Predictions of a model fitted to DFT:

When AgTaS3 (silver tantalum sulfide) [Pnma, #62] is calculated with ML-r2SCAN meta-GGA, the electronic permittivity by r2SCAN is 9.8.